These calculated values have been blurred a little, so none is exact

Within approximate HSE06 hybrid DFT, indium on the hafnium site neighboring a lithium interstitial in m-HfO2 is found to have a transition level above valence band (+1/0) of 0.56 eV.
Within approximate r2SCAN meta-GGA, interstitial gallium diffusion in monoclinic ZrO2 (P21/c, No. 14) (singly positive) is found to have a migration barrier (along [1 0 1]) of 2.63 eV.